According to ML-r2SCAN, AlTi₆C₄ (Cmcm, no. 63) has a phonon-limited resistivity at 300 K of 31.1 μΩ cm.

According to ML-r2SCAN, MoIrO₅ (Cmc2₁, no. 36) has a phonon-limited resistivity at 300 K of 42.1 μΩ cm.

At the ML-PBEsol level, Cu₃Fe₂In₇Nb₆Ti₁₂ (P2₁, no. 4) shows a phonon-limited resistivity at 300 K of 155 μΩ cm.

At the ML-r2SCAN level, La3NTe (Pnma) shows a phonon-limited resistivity at 300 K of 143 μΩ cm.

According to ML-r2SCAN, GaMo₂C (P6₃/mmc, no. 194) has a phonon-limited resistivity at 300 K of 32.8 μΩ cm.

At the ML-r2SCAN level, Mn₆VGe (P4/mmm, no. 123) shows a phonon-limited resistivity at 300 K of 36.4 μΩ cm.

At the ML-PBEsol with spin–orbit coupling level, In₃Zn₁₁TaLa₃ (P4₂/mmc, no. 131) shows a phonon-limited resistivity at 300 K of 54 μΩ cm.

At the ML-PBEsol level, Ir₃Sc (Pm3̄m, no. 221) shows a phonon-limited resistivity at 300 K of 21.5 μΩ cm.

According to ML-r2SCAN, CoIr3 (P63/mmc) has a phonon-limited resistivity at 300 K of 22.8 μΩ cm.

According to ML-r2SCAN, NaTa2Se4 (Imm2) has a phonon-limited resistivity at 300 K of 142 μΩ cm.

At the ML-PBEsol with spin–orbit coupling level, ThGa3Ge3 (I4/mcm) shows a phonon-limited resistivity at 300 K of 40.9 μΩ cm.

According to ML-r2SCAN, CsCaGa₂Te₄Ir₂ (P4/mmm, no. 123) has a phonon-limited resistivity at 300 K of 76 μΩ cm.

At the ML-PBEsol with spin–orbit coupling level, SnNiCa (Imm2, no. 44) shows a phonon-limited resistivity at 300 K of 40.1 μΩ cm.

At the ML-r2SCAN level, NiTiP₂ (P6₃/mmc, no. 194) shows a phonon-limited resistivity at 300 K of 28.9 μΩ cm.

According to ML-r2SCAN, AgZn₃Ca₂ (P3̄m1, no. 164) has a phonon-limited resistivity at 300 K of 27.6 μΩ cm.

According to ML-r2SCAN, V₈Hf₄Si₃C₆ (Cmcm, no. 63) has a phonon-limited resistivity at 300 K of 55 μΩ cm.

According to ML-r2SCAN, Al₄Mg₃O (R3̄m, no. 166) has a phonon-limited resistivity at 300 K of 15.3 μΩ cm.

According to ML-r2SCAN, Ru₂Pd₂Ni (I4/m, no. 87) has a phonon-limited resistivity at 300 K of 24.5 μΩ cm.

According to ML-r2SCAN, ThCr2Si2-type Pd₂LaAs₂ has a phonon-limited resistivity at 300 K of 39.3 μΩ cm.

According to ML-r2SCAN, MnCoSi (P3₂12, no. 153) has a phonon-limited resistivity at 300 K of 79 μΩ cm.

At the ML-r2SCAN level, AlCuHf (Imma, no. 74) shows a phonon-limited resistivity at 300 K of 29.6 μΩ cm.

At the ML-r2SCAN level, Sn₂Ir₃Ge (P6̄2m, no. 189) shows a phonon-limited resistivity at 300 K of 11.3 μΩ cm.

According to ML-PBEsol, W₂ZrC₃ (P3̄m1, no. 164) has a phonon-limited resistivity at 300 K of 35.7 μΩ cm.

According to ML-r2SCAN, Ir6O (P-31m) has a phonon-limited resistivity at 300 K of 15.3 μΩ cm.